These calculated values have been blurred a little, so none is exact

We ran approximate HSE06 on a nearest-neighbor pair of tin on the hafnium site and barium replacing a hafnium atom in monoclinic HfO2 [P21/c] (remark: the host may rearrange around Ba_Hf–Sn_Hf(0); the host may rearrange around Ba_Hf(0)) and found that its neutral-state association energy is 0.69 eV.